crystal & space group & system & functional & remark & defect formation enthalpy with the Fermi energy at midgap [eV] \\
\hline
Bi$_{2}$InLiS$_{2}$Se$_{3}$ & P$\bar{1}$, No. 2 & chlorine-for-selenium substitution (ClSe), in the growth that favours it most & ML-r2SCAN with HSE06 band edges & further charges may be stable & -0.06 \\